Surrogate-model predictions

ML-HSE06 run on beta-Ga2O3 [C2/m], K on Ga's site next to Sc on Ga's site (remark: shallow levels aren't counted) finished: acceptor level (0/-1) above E_v = 1.49 eV
ML-r2SCAN run on ordered zinc-blende SiGe [F-43m, cubic], Co diffusing interstitially, q = +1 finished: migration barrier = 0.56 eV
ML-HSE06 run on ZnTe [F-43m, cubic], Mg_Zn-C_i complex (remark: shallow levels aren't counted) finished: donor level (+1/0) below E_c = 1.93 eV
estimated HSE06 run on CuAu-I ordered GaInAs2 [P-4m2, tetragonal], Y_Ga-Mn_i complex, modeled as an ordered alloy (remark: shallow levels aren't counted) finished: donor level (+1/0) below E_c = 0.09 eV
ML-HSE06 run on diamond cubic Si [Fd-3m], Bi on Si's site next to interstitial Co finished: binding energy of the complex (positive if bound) for (Bi_Si–Co_i) (q = 0) formed from Bi_Si (q = 0) + Co_i (q = 0) = 0.24 eV
ML-r2SCAN run on 4H-SiC [P6_3mc, hexagonal], diffusion of Si-site Sc via Si vacancies, q = 0 finished: migration barrier = 4.92 eV
ML-estimated HSE06 run on baddeleyite (ZrO2), Vac_Zr-Vac_Zr complex (remark: shallow levels aren't counted) finished: acceptor level (0/-1) above E_v = 1.71 eV
surrogate HSE06 run on zinc-blende ZnSe [F-43m, cubic], Au diffusing interstitially, q = +1 finished: migration barrier = 0.46 eV
ML-estimated HSE06 run on rhombohedral LaAlO3 [R-3c], Sc on Al's site next to Zn on Al's site finished: binding energy of the complex (positive if bound) for (Sc_Al–Zn_Al) (q = 0) formed from Sc_Al (q = 0) + Zn_Al (q = 0) = 0.09 eV
estimated r2SCAN run on rutile SnO2 [P4_2/mnm, tetragonal], Ge diffusing interstitially, q = +2 finished: migration barrier = 0.82 eV
ML-HSE06 run on MgO [Fm-3m, cubic], Cu_i-H_i complex finished: binding energy of the complex (positive if bound) for (Cu_i–H_i) (q = +3) formed from Cu_i (q = +2) + H_i (q = +1) = -0.65 eV
ML-estimated HSE06 run on bixbyite In2O3 [Ia-3, cubic], Vac_In-Cl_i complex finished: binding energy of the complex (positive if bound) for (Vac_In–Cl_i) (q = +1) formed from Vac_In (q = 0) + Cl_i (q = +1) = 1.56 eV